Machine-learning estimates, not calculations

crystal; space group; case; functional; remark; result
wurtzite AlN; -; nearest-neighbor pair of a Na atom at an interstitial site and Se in place of one N atom; ML-estimated HSE06; shallow levels aren't counted; thermodynamic charge transition level (+2/+1) from the valence band 4.61 eV
HfO2; Pca21; Te_O + V_O complex in charge state -2, polar orthorhombic; surrogate HSE06; -; kinetic barrier to long-range diffusion 3.55 eV
α-GaN; -; nearest-neighbor pair of an extra, interstitial Be atom and a vacancy on the N site; ML-HSE06; shallow levels aren't counted; location of ε(+3/+1) above the valence band edge 1.56 eV
Y2O3; Ia-3; P(i) with charge -1, bixbyite; ML-estimated HSE06; -; migration barrier 1.43 eV
4H-SiC; P63mc; nearest-neighbour configuration of one S atom in place of a host C atom and interstitial Li; ML-estimated HSE06; shallow levels aren't counted; position of the +3/+1 level above the VBM 1.7 eV
MgO; Fm-3m; scandium at a magnesium site paired with a beryllium atom at an interstitial site; ML-predicted HSE06; -; binding energy (attraction positive) for Sc_Mg(+1) + Be_i(0) → Sc_Mg–Be_i(+1) 0.49 eV
HfZrO4; Pc; P on the Hf sublattice with one P atom in place of a host Zr atom as its nearest neighbour, an ordered alloy; ML-predicted HSE06; shallow levels aren't counted; transition level above valence band (+2/0) 4.03 eV
beta-Ga2O3; -; Mg_Ga substitution paired with a Re atom occupying a Ga site; ML-estimated HSE06; shallow levels aren't counted; +3/+2 ionization level above the VBM 1.2 eV
bixbyite Sc2O3; -; Cl_O with a neighbouring V_O in the +1 charge state; ML-predicted r2SCAN; -; long-range migration barrier 2.8 eV
2H-WS2; P63/mmc; Re_W-K_i pair; ML-predicted HSE06; shallow levels aren't counted; position of the +2/+1 level above the VBM 0.6 eV
c-BN; -; first-neighbour pair formed by In substituting for B and one Mg atom in place of a host B atom; ML-estimated HSE06; shallow levels aren't counted; +1/0 level relative to the VBM 0.38 eV
ceria (CeO2); Fm-3m; nearest-neighbour pair of the Se_O substitutional defect and B substituting for Ce; ML-HSE06; shallow levels aren't counted; ε(+1/-1) − E_V 1.75 eV